Q: What does ML-r²SCAN+rVV10 give for the Cr(110)/YTaO4(010) interface (remark: this method failed a lab check)?
A: The separation work is 1.49 J/m^2.

Task: estimate the ML-r²SCAN+rVV10 result for non-crystalline 85SnO2-15ZnO (mol%) (remark: a learned potential made the glass).
Answer: density (d) 6.49 g/cm3